Estimates for ideal, clean interfaces

crystal & functional & remark & work of separation W_sep [J/m²] \\
\hline
ScPt(110) (Pm3̄m) on MgH₂(110) (P4₂/mnm) & surrogate r2SCAN+rVV10 & this method failed a lab check: work of separation & 1.51 \\
RuO₂(100) (P4₂/mnm) on Ni₃C(011̄2) (R3̄c) & surrogate r2SCAN+rVV10 & - & 2.55 \\
P63/mmc MoS2(0001) on F-43m CdS(111)B & surrogate r2SCAN+rVV10 & - & 0.33 \\
VSi₂(112̄1) (C40 type) with a Co(0001) overlayer & surrogate r2SCAN+rVV10 & this method has passed no lab check, and failed one on pairs that react & 4.57 \\
Fd-3m LuIr2(111) on Fd-3m HfW2(111) & surrogate r2SCAN+rVV10 & - & 6.76 \\
P63/mmc Na3P(0001) on F-43m BeS(110) & surrogate r2SCAN+rVV10 & - & 0.32 \\
Sc₃InN(100) (Pm3̄m) on NbIr(101) (P4/mmm) & surrogate r2SCAN+rVV10 & - & 3.31 \\
ZrGe₂(010) (Cmcm) on Hf₃Te₂(001) (I4/mmm) & surrogate r2SCAN+rVV10 & - & 1.4 \\
Ta₂Si(101) (I4/mcm) on OsP₂(010) (Pnnm) & surrogate r2SCAN+rVV10 & this method failed a lab check: work of separation & 3.41 \\
Cu₂ZnSnSe₄(100) (I4̄) on BaWO₄(001) (I4₁/a) & surrogate r2SCAN+rVV10 & - & 0.33 \\
YZn(110) (Pm3̄m) on SrCO₃(101) (Pnma) & surrogate r2SCAN+rVV10 & this method failed a lab check: work of separation & 1 \\
SrMg(110) (Pm3̄m) on Nb₃Pt(110) (Pm3̄n) & surrogate r2SCAN+rVV10 & - & 2.82 \\
Ta(110) (Im3̄m) on Fe₃O₄(110) (Fd3̄m) & surrogate r2SCAN+rVV10 & - & 3.66 \\
Pm-3m TmTl(110) on R-3m Sr3P2O8(01-12) & surrogate r2SCAN+rVV10 & this method failed a lab check: work of separation & 1.44 \\
I4/mcm Hf2Ge(101) on Pm-3m PrHg(110) & surrogate r2SCAN+rVV10 & - & 2.12 \\
I41/amd Mo2N(001) on P63/mmc Mg(10-10) & surrogate r2SCAN+rVV10 & - & 2.58 \\